# Values estimated by a neural network for real and hypothetical materials

formula & space group & system & theory & VBM depth below vacuum [eV] \\
\hline
(02-3) Sc$_{7}$YTl$_{8}$O$_{24}$ surface & P-1, No. 2 & - & ML-DFT-r2SCAN & 6.38 \\
(101) W$_{4}$CoZnCa$_{2}$N$_{8}$ surface & P2$_{1}$, No. 4 & - & ML-r2SCAN+rVV10 & 3.55 \\
Sr2TiGeSbRhO9 & P-42m & (001) surface & ML-DFT-r2SCAN & 3.84 \\
(210) CaCd$_{3}$O$_{4}$ surface & Pmn2$_{1}$, No. 31 & - & ML-DFT-r2SCAN & 5.24 \\